Estimates for ideal, clean interfaces

NdTe(100) grown on cubic TaN(100)
functional: ML-r2SCAN+rVV10
work of separation: 1.37 J m-2